Machine-learning estimates for possibly hypothetical materials:

| formula | symmetry | system | theory | remark | result |
|---|---|---|---|---|---|
| C2/c Y2GeO5(10-1) on Fm-3m Cu(100), fit 4 | - | - | ML-r²SCAN+rVV10 | this method failed a lab check | interfacial work of separation 1.20 J/m² |
| GaAsSb (62.5% Sb)/GaAsP (50% P) heterojunction, (110) orientation, at the in-plane lattice constant of GaP | - | - | ML-HSE06+SOC | this method failed a lab check | CBO (GaAs0.5P0.5 relative to GaAs0.375Sb0.625) 0.52 eV |
| intermetallic GaSn4 | Ccce | - | ML-r2SCAN | - | predicted Eg 0.00 eV |
| KTaO3/NaNbO3 heterojunction, (001) orientation, at the in-plane lattice constant of K0.5Na0.5NbO3 | - | - | an ML model of a dielectric-dependent hybrid+SOC | this method failed a lab check | CBO (NaNbO3 relative to KTaO3) -0.36 eV |
| beryllium molybdate | P3121 | (10-12) surface | ML-r2SCAN | - | ionization potential (IP) 8.21 eV |
| Li6Ho(BO3)3 | P21/c | Cu_i, at the defect's most favorable μ limit | ML-r²SCAN with HSE06 band edges | further charges may be stable | formation energy ΔEf with the Fermi level at the center of the bandgap 2.58 eV |
| GaSbO4 | P2 | - | ML-r²SCAN, quasi-harmonic to first order | - | r²SCAN orientation-averaged coefficient of linear thermal expansion at 300 K 5.5 10⁻⁶/K |
| amorphous Hf55B37Ni8 oxide | - | - | ML-r2SCAN | a learned potential made the glass | zero-frequency dielectric constant 12.8 |
| Na2Te (110) covered by BP (110) | - | - | ML-r²SCAN+rVV10 with HSE06 band edges | - | VBO (BP relative to Na2Te) 1.08 eV |
| SbP3Se6 | P21/m | Sb_P, at the defect's most favorable μ limit | ML-r²SCAN+rVV10 with HSE06 band edges | further charges may be stable | formation energy ΔEf with the Fermi level at the center of the bandgap 0.02 eV |
| bilayer NiPS3 | - | - | ML-r²SCAN+rVV10 | this method failed a lab check | work of adhesion 0.276 J/m² |
| Ca2TiSnSi2O10 | P-1 | Al on Ti's site | ML-HSE06 | further charges may be stable | ε(-/0) − Ev 1.29 eV |
| CaCdGe2As4 | I-4 | (100) surface | an ML model of the study of adsorption in HSE06+D4 (starting from r²SCAN+rVV10's structures) | - | adsorption energy E_ads of NH3 calculated using HSE06 with the D4 dispersion correction -0.98 eV |
| Pnma Ru4Si3(001) on Ia-3 Lu2O3(110) | - | - | ML-r²SCAN+rVV10 | this method failed a lab check | interfacial work of separation 1.76 J/m² |
| lutetium nickel arsenide LuNi4As2 | P42/mnm | interstitial Ni (Ni_i) diffusion, path: the easiest | ML-r²SCAN on a learned potential's paths | - | activation energy for migration 0.75 eV |
| silver gold germanide Ag2AuGe | Pmmn | - | ML-r2SCAN | - | shear modulus of elasticity 21.3 GPa |
| CeAlBO5 | C2/c | N_O | ML-HSE06 | further charges may be stable | ε(0/+) − Ev 1.24 eV |
| glassy germanium zirconium oxide (Ge0.55Zr0.45O2) | - | - | ML-r²SCAN+rVV10 | a learned potential made the glass | modulus of elasticity in tension 89 GPa |
| crystalline Ta3TiN4 on amorphous HfO2 with 2 O/nm² between them | - | - | ML-r2SCAN | a learned potential made the glass; this method failed a lab check | WF_eff 4.18 eV |
| manganese copper antimonide Mn3CuSb5 | P-421m | - | ML-r²SCAN+rVV10 | - | predicted Eg 0.00 eV |
| technetium | P63/mmc | (0001) surface | ML-RPBE | - | N adsorption energy (RPBE) -1.16 eV |
| intermetallic Ta2TiIn3Sn2 | P42/mmc | - | ML-r2SCAN | - | predicted Eg 0.00 eV |
| CoRu4 | I4/m | - | ML-r2SCAN | - | free-carrier plasma frequency 4.69 eV |
| glassy AlSiMgOx (Al:Si:Mg = 59:24:17) | - | - | ML-r²SCAN+rVV10 | a learned potential made the glass | modulus of elasticity in tension 121 GPa |